Estimates, from a fitted model

Each compound, then its ML-estimated refractive index
monoclinic As₂P₂Te₇ (P2₁/c, #14) is 4.3
BrIPb is 2.7
RbZnScF6 is 1.4
Mg₂Na₂O₁₂S₃ is 1.5
F₆H₈N₂Sn is 1.4
CaCl₄La₂S₂ is 2.1
F₁₁FeInK₄Rb is 1.4
Al₂F₁₂Na₃Rb₃ is 1.4
Zn0.98Mo0.02O (P63mc) is 2.0
CdCl₂H₁₂O₆ is 1.5
O₅RbTiV is 2.0
BiLaO₃ is 2.3
Rh₀.₅₆₉₅Ti₀.₁₀₀₅S₂ is 3.6
P₂Pb₃S₁₀Zr is 2.8
Cl₆CuH₈O₂ is 1.6
ErLiO₄Sn is 1.9
YbRhO3 is 2.9
FeKO₆Si₂ is 1.7
HInO₆Si₂ is 1.7
AlH2LiO7Ti2 (P1) is 1.9
Cl₂H₆O₂Sb is 1.7
Cs₄I₆Sn is 1.9
monoclinic FNbO₄Sn (C2/c, #15) is 2.0
O₄TeZn is 2.0
CaCu₂Eu₂O₈Pt is 2.5
CMg is 2.7
Ca₂CdO₁₁Si₃Sr₂ is 1.7
B₆F₂Li₈N₂O₉ is 1.5
CsGaO₄Zr is 1.8
MoO₈P₂Sr is 1.8
Ca₂GeS₄ is 2.1
K2MgO7Ta2 (P42/mnm) is 1.9